| Compound | Theory | Remark | Formation energy E_f [eV per atom] |
|---|---|---|---|
| a-GeMgSrOxNy (Ge:Mg:Sr = 63:21:16, O:N = 65:35) | ML-DFT (r2SCAN) | a learned potential made the glass | -1.84 |